Surrogate-model predictions

formula & method & remark & separation work [J m-2] \\
\hline
Fm-3m Ca(100) on P4/nmm SrHBr(001) & ML-predicted r2SCAN+rVV10 & this method failed a lab check: work of separation & 0.25 \\
Pd7Se2(001)/Zr3Te(110) & ML-predicted r2SCAN+rVV10 & - & 4.72 \\
Pm-3m AuZn(100) on Pm-3m TaIr3(100) & ML-predicted r2SCAN+rVV10 & - & 4.39 \\
RbDyS2(0001)/CuGaSe2(110) & ML-predicted r2SCAN+rVV10 & - & 0.26 \\
Pm-3m TmTl(111) on R-3m NiCl2(0001) & ML-predicted r2SCAN+rVV10 & this method failed a lab check: work of separation & 0.99 \\
Ti3B4(001)/BaZnO2(10-10) & ML-predicted r2SCAN+rVV10 & this method failed a lab check: work of separation & 2.73 \\
P63mc AlN(0001)A on P63mc ZnO(0001)B & ML-predicted r2SCAN+rVV10 & - & 4.56 \\
TiRu(100)/InOF(011) & ML-predicted r2SCAN+rVV10 & this method failed a lab check: work of separation & 3.64 \\
BaSrTi2O6(110) [perovskite (100)]/Rb3AuO(100) & ML-predicted r2SCAN+rVV10 & - & 0.81 \\
Nb3Au(100)/Au(111) & ML-predicted r2SCAN+rVV10 & - & 3.44 \\
SnO2(100)/CdF2(111) & ML-predicted r2SCAN+rVV10 & - & 1.63 \\
BaAgP(10-10)/cubic C(111) & ML-predicted r2SCAN+rVV10 & - & 1.19 \\
YFeO3(100)/GdAlO3(100) & ML-predicted r2SCAN+rVV10 & - & 3.66 \\
Pt(100)/ilmenite-type CaSnO3(10-14) & ML-predicted r2SCAN+rVV10 & this method failed a lab check: work of separation & 1.71 \\
Pd(111)/PtGe(001) & ML-predicted r2SCAN+rVV10 & - & 3.32 \\
TiRu(100)/Rb2ZnCl4(010) & ML-predicted r2SCAN+rVV10 & this method failed a lab check: work of separation & 0.66 \\